Rough figures, taken from calculations and perturbed at random

approximate HSE gives hafnium-site tantalum neighboring the nitrogen interstitial in m-HfO<sub>2</sub> (remark: Ta_Hf–N_i can rearrange into a lower defect; N_i can rearrange into a lower defect) a binding energy (positive if they attract) (Ta_Hf(+1) + N_i(+2) → Ta_Hf–N_i(+3)) of -0.56 eV.
approximate HSE gives silicon-site magnesium neighboring the potassium interstitial in alpha-quartz SiO<sub>2</sub> a transition level above valence band (0/-1) of 2.81 eV.
approximate r²SCAN gives vanadium hopping between interstitial positions in 3C-SiC (net charge 0, unpaired electrons: 5) (remark: In r2SCAN, at the highest saddle, a mostly filled level lies 0.13 eV above the host's conduction edge, so with that method's gap the defect may not hold this charge there; If the spin changes on the way, to 3 unpaired electrons, the barrier in r2SCAN could be as low as 2.88 eV; If the spin changes on the way, to 3 unpaired electrons, the barrier in HSE06 could be as low as 2.90 eV; If the spin changes on the way, to 1 unpaired electrons, the barrier in r2SCAN in the smaller cell could be as low as 3.09 eV) a migration barrier (in all three dimensions) of 3.44 eV.